an ML model of the bands' velocities (r2SCAN, with PBEsol's spin-orbit correction) gives Ba4CuZn in P4/mmm, tetragonal a Drude plasma frequency calculated with r2SCAN of 2.9 eV.
ML-r2SCAN gives Sr2CuPd2Au3 in I-42m, tetragonal a free-carrier plasma frequency of 3.7 eV.
ML-r2SCAN gives Zr2FeRh in Fm-3m, cubic a free-carrier plasma frequency of 4.5 eV.
ML-r2SCAN gives Cu6Au5Ge in Immm, orthorhombic a free-carrier plasma frequency of 6.4 eV.
ML-r2SCAN predicts that Eu2Sc4Mo12PS19 in P4mm, tetragonal has a free-carrier plasma frequency of 1.0 eV.
ML-r2SCAN gives NiRh5Ru2 in I4/mmm a free-carrier plasma frequency of 6.2 eV.
ML-r2SCAN predicts that ScSb3As3WAu in Pbcm, orthorhombic has a free-carrier plasma frequency of 2.3 eV.
ML-r2SCAN predicts that In2Cu3Ag3Se8 in I-42m has a free-carrier plasma frequency of 2.8 eV.
ML-r2SCAN gives UAuSi in P-6m2 a free-carrier plasma frequency of 2.1 eV.
ML-r2SCAN gives TiV3NiIr2Pd5 in C222 a free-carrier plasma frequency of 3.0 eV.
ML-r2SCAN gives SmRhIn in P-62m a free-carrier plasma frequency of 3.3 eV.
ML-r2SCAN predicts that Sc6CrBi2 in P-62m has a free-carrier plasma frequency of 1.3 eV.
ML-r2SCAN predicts that Co3Ga4 in I-4m2 has a free-carrier plasma frequency of 2.5 eV.
ML-r2SCAN predicts that MgMnW3N5 in P6_3mc, hexagonal has a free-carrier plasma frequency of 1.9 eV.
ML-r2SCAN predicts that MnInZn4 in P4/mmm, tetragonal has a free-carrier plasma frequency of 5.8 eV.
ML-PBEsol, from the Fermi surface gives CrMnFeAl in R3m an average unscreened plasma frequency of 2.9 eV.
ML-r2SCAN gives Pd6AgAl in P4/mmm, tetragonal a free-carrier plasma frequency of 5.5 eV.
ML-r2SCAN gives Ag3Sn12Te16Au in P-43m, cubic a free-carrier plasma frequency of 1.6 eV.
ML-r2SCAN predicts that ScTa3AlZnMo4 in Imm2, orthorhombic has a free-carrier plasma frequency of 3.4 eV.
ML-r2SCAN predicts that V4MoPt5 in P-42m, tetragonal has a free-carrier plasma frequency of 3.7 eV.
ML-r2SCAN gives Y3Ir2In4 in P-6 a free-carrier plasma frequency of 3.2 eV.
ML-r2SCAN predicts that Y5Zr5As6 in P4212 has a free-carrier plasma frequency of 1.8 eV.
ML-r2SCAN gives Ca9Mg4Zn2In9Ag5 in R-3m, rhombohedral a free-carrier plasma frequency of 3.3 eV.
ML-r2SCAN predicts that Nb3Fe4As4 in R-3m, rhombohedral has a free-carrier plasma frequency of 1.7 eV.
ML-r2SCAN gives NiIr3 in I4/mmm, tetragonal a free-carrier plasma frequency of 6.1 eV.
ML-r2SCAN, from the Fermi surface predicts that Ta2ON in P-6m2, hexagonal has an average unscreened plasma frequency of 4.7 eV.
ML-r2SCAN predicts that Fe4Ni5 in C2/m has a free-carrier plasma frequency of 6.2 eV.
ML-r2SCAN gives Cd2BiAs3 in Cc, monoclinic a free-carrier plasma frequency of 0.6 eV.
ML-r2SCAN gives CeAl3CoGeAu in P6_3/mmc, hexagonal a free-carrier plasma frequency of 2.9 eV.
ML-r2SCAN predicts that Hf3C2Te2 in R-3m, rhombohedral has a free-carrier plasma frequency of 2.8 eV.
ML-r2SCAN gives Ta7Ir in Pm-3 a free-carrier plasma frequency of 3.9 eV.
ML-r2SCAN+rVV10 gives Lu3Rh2Cd in P4/mmm, tetragonal a free-carrier plasma frequency of 4.6 eV.